# Approximate values from a learned model for known or invented materials

Calculations on Sn on As's site in Nb2RhIrAs2 (Pm) with ML-r²SCAN with HSE06 band edges (remark: further charges may be stable) yield a (+/0) level's depth below the conduction band minimum of 1.23 eV.